C2H2N4O3 in P21/c / ML-r2SCAN+rVV10 shifted to the HSE06 gap / Δn(λ → ∞) 0.39